Machine-learning estimates, not calculations

[estimated HSE] alpha-quartz SiO2 in P3221, C on O's site next to Te on O's site (remark: shallow levels aren't counted): (2+/1+) CTL above the VBM = 2.08 eV
[estimated HSE] monoclinic ZrO2 in P21/c, Cl on O's site next to interstitial Cu (remark: shallow levels aren't counted): (2+/0) CTL above the VBM = 4.34 eV
[surrogate HSE] diamond cubic Si in Fd-3m, Ru on Si's site next to Sn on Si's site: pair binding energy for (Ru(Si)-Sn(Si))• formed from Ru(Si)• + Sn(Si)× (energy released on pairing) = 0.18 eV
[ML-HSE] HfZrO4 in Pc, C on O's site next to Fe on Zr's site, an ordered alloy (remark: shallow levels aren't counted): (1+/0) CTL above the VBM = 3.39 eV
[ML-predicted HSE] α-GaN, defect pair of fluorine replacing nitrogen and hafnium replacing gallium: pair binding energy for neutral defects (energy released on pairing) = 0.52 eV
[estimated HSE] tetragonal SrTiO3 in I4/mcm, copper interstitial migration, q=+3: migration barrier = 1.85 eV
[ML-HSE] wurtzite ZnO in P63mc, defect pair of the chlorine interstitial and the potassium interstitial: pair binding energy for EF = Ev + Eg/2 (energy released on pairing) = -0.27 eV
[ML-estimated HSE] zinc-blende GaAs, defect pair of yttrium replacing gallium and the sodium interstitial: pair binding energy for neutral defects (energy released on pairing) = 0.11 eV
[ML-HSE] InGaZnO4 in P2/m, defect pair of boron replacing gallium and a zinc-on-oxygen antisite, an ordered alloy: pair binding energy for (B(Ga)-Zn(O))× formed from B(Ga)× + Zn(O)× (energy released on pairing) = 1.35 eV
[ML-HSE] α-Al2O3, defect pair of indium replacing aluminum and lanthanum replacing aluminum: pair binding energy for (In(Al)-La(Al))•• formed from In(Al)× + La(Al)•• (energy released on pairing) = 0.21 eV
[surrogate r²SCAN] diamond-cubic Ge in Fd-3m, V(Ge)-mediated Ru(Ge) diffusion, q=-2: migration barrier = 1.35 eV
[surrogate HSE] β-Ga2O3, defect pair of hafnium replacing gallium and silicon replacing gallium: pair binding energy for (Hf(Ga)-Si(Ga))•• formed from Hf(Ga)• + Si(Ga)• (energy released on pairing) = -0.28 eV
[ML-predicted HSE] 4H-SiC in P63mc, defect pair of aluminum replacing carbon and nitrogen replacing carbon: pair binding energy for (Al(C)-N(C))× formed from Al(C)′ + N(C)• (energy released on pairing) = 0.74 eV
[ML-HSE] bulk 2H-WSe2 in P63/mmc, tantalum interstitial migration, q=+3: migration barrier = 1.68 eV
[ML-HSE] diamond (C), defect pair of substitutional selenium and interstitial carbon (remark: shallow levels aren't counted): (0/1−) CTL below the CBM = 0.71 eV
[ML-estimated HSE] cubic Y2O3 in Ia-3, Sc on Y's site next to a vacancy of Y: pair binding energy for (Sc(Y)-V(Y))× formed from Sc(Y)× + V(Y)× (energy released on pairing) = 0.36 eV